Neural-network predictions for known or invented materials (not calculations):

When cubic Cu4SnTm (space group F-43m) is calculated with ML-DFT (r2SCAN) (remark: 4f levels left out), the predicted band gap is 0.00 eV.
We ran ML-DFT (r2SCAN) on Sc3Co2Ni (space group P4/mmm) and found that its predicted band gap is 0.00 eV.